{"compound": "Na3LiSe2", "space_group": "R-3c", "system": "(10-10) surface", "method": "ML-r²SCAN", "surface energy per unit area [J m⁻²]": 0.4}
{"compound": "hexagonal LaPoF", "space_group": "P63/mmc, #194", "system": "(10-13) surface plane", "method": "ML-r²SCAN", "surface energy per unit area [J m⁻²]": 0.5}
{"compound": "monoclinic Hf3Ti12GeO32", "space_group": "C2, #5", "system": "(112) surface plane", "method": "ML-r²SCAN", "surface energy per unit area [J m⁻²]": 1.2}
{"compound": "hexagonal HgInBr3", "space_group": "P63cm, #185", "system": "(11-20) surface plane", "method": "ML-r2SCAN+rVV10", "surface energy per unit area [J m⁻²]": 0.2}